Estimates for ideal, clean interfaces

According to ML-r2SCAN+rVV10, Pa-3 SrN2O6(110) on Cc Cu2GeSe3(010) has a work of separation per unit area of 0.27 J m⁻².